Task: estimate the ML-r2SCAN result for RhNiSr6 (space group No. 12).
Answer: incompressibility 17.7 GPa

Q: What does ML-r2SCAN+rVV10 with HSE06 band edges give for Ag2F (01-11) deposited on RbCaF3 (100) (remark: this method failed a lab check)?
A: The electron injection barrier is 3.91 eV.

Task: estimate the ML-DD-RSH-CAM result for Gd on Cu's site in Cu2SiSe3 (space group Cc) (remark: further charges may be stable; 4f levels left out).
Answer: (+/0) thermodynamic transition level above the valence band edge 1.28 eV

Task: estimate the ML-r2SCAN result for the (60-1) Al3Pt2Mg2 surface (space group No. 12).
Answer: surface energy γ 1.28 J/m²

Task: estimate the ML-HSE06+SOC result for the junction between InAs and In0.5Ga0.5As0.3125Sb0.6875, pseudomorphic on InAs(001) (remark: this method failed a lab check).
Answer: valence band offset ΔE_v (positive if lower in In0.5Ga0.5As0.3125Sb0.6875) -0.54 eV

Task: estimate the ML-HSE06+SOC result for the junction between In0.625Ga0.375As0.9375P0.0625 and InP, pseudomorphic on In0.125Al0.875As(001) (remark: this method failed a lab check).
Answer: valence band offset ΔE_v (positive if lower in InP) 0.48 eV

Q: What does ML-r2SCAN give for a-TiSiSrOxNy (Ti:Si:Sr = 44:40:16, O:N = 77:23) (remark: a learned potential made the glass)?
A: The formation energy is -2.60 eV/atom.

Q: What does ML-r2SCAN+rVV10 with HSE06 band edges give for Zn (0001) in contact with BaSO4 (001)?
A: The electron injection barrier is 3.96 eV.

Task: estimate the ML-r2SCAN result for GaGeRuO6 (space group No. 102).
Answer: shear modulus G 113 GPa

Task: estimate the ML-r2SCAN result for Fe6InNbTa10Sc12 (space group No. 71).
Answer: enthalpy of formation 0.01 eV/atom

Q: What does an ML model of a learned potential give for a-CaSiTaOxNy (Ca:Si:Ta = 51:45:4, O:N = 67:33)?
A: The density is 3.43 g/cm^3.

Q: What does ML-r2SCAN+rVV10 with HSE06 band edges give for Sb on Te's site in Al2Te5 (space group C2/m) (in the growth that favours it most) (remark: further charges may be stable)?
A: The defect formation energy with E_F halfway between the VBM and CBM is 0.74 eV.

Q: What does ML-r2SCAN give for a neutral Se vacancy in Bi2Se3 (space group Pnma) (Se-rich)?
A: The defect formation energy is 1.75 eV.

Task: estimate the ML-r2SCAN with HSE06 band edges result for InAlAs2 (110) contacted by Er5Si3 (remark: this method failed a lab check; 4f levels left out).
Answer: electron injection barrier 0.32 eV

Q: What does ML-HSE06+SOC give for In0.75Al0.25P/Al0.9375Ga0.0625P on GaP(001) (remark: this method failed a lab check)?
A: The conduction band offset ΔE_c (positive if lower in In0.75Al0.25P) is -0.20 eV.

Task: estimate the ML model of a learned potential result for amorphous As28La9Ge63.
Answer: density 5.06 g/cm^3